Estimates for ideal, clean interfaces

At the estimated r2SCAN+rVV10 level, Ti5Si4 (001) on BaH2 (001) (remark: this method failed a lab check: work of separation) shows a separation work of 1.5 J/m^2.
According to estimated r2SCAN+rVV10, P42/mnm IrO2(101) on P63/mmc AlTi4N3(0001) has a separation work of 6.32 J/m^2.
At the estimated r2SCAN+rVV10 level, TaS2 (0001) on Ba2ZrO4 (001) (remark: this method failed a lab check: work of separation) shows a separation work of 0.6 J/m^2.
According to estimated r2SCAN+rVV10, Os (10-10) on ZnPdF6 (0001) (remark: this method failed a lab check: work of separation) has a separation work of 2.9 J/m^2.
At the estimated r2SCAN+rVV10 level, SiTe2 (01-11) on NbP (001) shows a separation work of 3.22 J/m^2.
According to estimated r2SCAN+rVV10, ZrB12 (100) on TbHg (100) has a separation work of 3.91 J/m^2.
According to estimated r2SCAN+rVV10, I41md NbAs(001) on I4/mcm W2B(001) has a separation work of 4.87 J/m^2.
According to estimated r2SCAN+rVV10, PrCd (110) on Sr2Ru3O10 (100) has a separation work of 3.8 J/m^2.
At the estimated r2SCAN+rVV10 level, Hf3Si2 (110) on ZnTe (110) (remark: this method failed a lab check: work of separation) shows a separation work of 2.11 J/m^2.
According to estimated r2SCAN+rVV10, Pnma CoB(001) on Fm-3m YB12(111) has a separation work of 5.33 J/m^2.
At the estimated r2SCAN+rVV10 level, Ti3InN (111) on SrMg (111) shows a separation work of 2.02 J/m^2.
At the estimated r2SCAN+rVV10 level, Ni (111) on NbIr3 (111) shows a separation work of 4.83 J/m^2.
According to estimated r2SCAN+rVV10, P63/mmc K3As(0001) on R-3 ZnTiO3(0001) has a separation work of 1.04 J/m^2.
At the estimated r2SCAN+rVV10 level, Nb3Te (100) on RuAl (100) shows a separation work of 5.25 J/m^2.
According to estimated r2SCAN+rVV10, PrHg (111) on Mo (111) has a separation work of 3.18 J/m^2.
At the estimated r2SCAN+rVV10 level, WB (001) on BiI3 (0001) (remark: this method failed a lab check: work of separation) shows a separation work of 0.37 J/m^2.
According to estimated r2SCAN+rVV10, Im-3m W(100) on P42/mnm ZnSb2O6(100) (remark: this method failed a lab check: work of separation) has a separation work of 4.08 J/m^2.
At the estimated r2SCAN+rVV10 level, AgGaTe2 (110) on CuGaO2 (01-12) shows a separation work of 0.66 J/m^2.
According to estimated r2SCAN+rVV10, Ni3C (01-12) on TeO2 (101) (remark: this method failed a lab check: work of separation) has a separation work of 1.74 J/m^2.
According to estimated r2SCAN+rVV10, Ti6Ge5 (010) on CaWO4 (001) (remark: this method failed a lab check: work of separation) has a separation work of 1.17 J/m^2.
According to estimated r2SCAN+rVV10, Th (110) on As2Te3 (001) (remark: this method failed a lab check: work of separation) has a separation work of 3.37 J/m^2.
At the estimated r2SCAN+rVV10 level, Fm-3m Fe3Si(110) on Fd-3m MgAl2O4(110) (remark: this method failed a lab check: work of separation) shows a separation work of 1.64 J/m^2.
According to estimated r2SCAN+rVV10, Ti6Ge5 (010) on RuB2 (110) has a separation work of 3.51 J/m^2.
At the estimated r2SCAN+rVV10 level, Ba4Ta2O9 (0001) on cubic HfO2 (111) shows a separation work of 0.39 J/m^2.